All results below come from a machine-learned surrogate that estimates what the named method would give; none is a calculation or measurement. Some random noise has been added.

The interface segregation energy (referenced to the dopant inside the semiconductor, negative if the best interface site attracts it) that estimated r²SCAN assigns to the Hf interstitial at the Si (111) face beneath a layer of Lu (hcp) (remark: an idealized interface) is -3.53 eV.
We consider a substitutional Mg atom at the boundary between Si (001) and a film of Os (remark: an idealized interface), for which the estimated r²SCAN best-site segregation energy (interface minus semiconductor interior) is -3.6 eV.
System: Ca on Y's site next to interstitial Fe in cubic Y2O3 (Ia-3); functional: estimated HSE; binding energy Eb (energy cost of separating the pair) for neutral pair from neutral constituents: 4.6 eV.
Within estimated r²SCAN+rVV10, the impurity-modified work of separation for Cu (111) on TaSi2 (0001) with O impurities at 2.5e14 cm⁻² between them (remark: this method has passed no lab check, and failed one on pairs that react) comes to 2.9 J/m².
For a complex of a nitrogen-for-antimony substitution and the vanadium interstitial in zinc-blende GaSb (F-43m, no. 216), the pair binding energy (> 0 is attractive) for neutral defects at the estimated HSE level of theory is 2.32 eV.
For the Cu (001)/MgF2 (110) stack with O at a coverage of 0.62 ML between the layers (remark: not checked against measurements), estimated r²SCAN gives the relaxed interfacial work of separation as 0.7 J/m².
The estimated HSE value of the E<sub>b</sub> (neutral defects, positive = bound) for a complex of interstitial vanadium and P incorporated on the Ge sublattice in α-quartz germanium oxide is 1.1 eV.
For the Pb/Ge (001) heterointerface hosting the Sn_Ge substitutional defect (remark: an idealized interface), the best-site segregation energy expected from estimated r²SCAN is -0.5 eV.
If estimated r²SCAN+rVV10 is used for Sn (100) in contact with β-silicon nitride-type Si3N4 (0001) across an interface containing C at a coverage of 0.50 ML (remark: this method failed its lab check), the resulting relaxed work of separation (cost per unit area of detaching the film, with the impurity on the more favourable face) is 1.2 J/m².
Note that the estimated r²SCAN segregation energy (final minus initial energy as the dopant leaves the semiconductor interior for the best interface site) for W at an interstitial site at the buried interface of Ti2In5-covered SiGe (001) (remark: an idealized interface) is -2.3 eV.
For the interfacial work of separation for Hf (0001)/polar orthorhombic hafnia-type ZrO2 (210) with 3.4 atoms of O per square nanometre between film and substrate (remark: this method failed a lab check: a work of adhesion's change between two substrates), the estimated r²SCAN+rVV10 value is 1.80 J/m².
For a complex of one vacancy and three Be and one As on adjoining lattice sites in diamond-cubic Ge (Fd-3m), the estimated HSE vacancy-dopant cluster binding energy (amount by which the neutral cluster lies below all its isolated neutral parts) is 3.5 eV.
Note on the complex formed by an In dopant on a Si site and Zn at an interstitial site in zincblende Si0.5Ge0.5 (ordered alloy): pair binding energy (neutral defects, isolated defects minus complex) with estimated HSE is 1.5 eV.
For the Au-Ru pair (Au_Si–Ru_i) in Si-I, estimated HSE gives the Eb (neutral defects, isolated defects minus complex) as 1.4 eV.
Question: For Br on Ge's site next to interstitial Mn in zinc-blende SiGe (F-43m, an ordered alloy), what is the complex binding energy for neutral pair from neutral constituents (positive = bound) in estimated HSE? Answer: 1.8 eV.
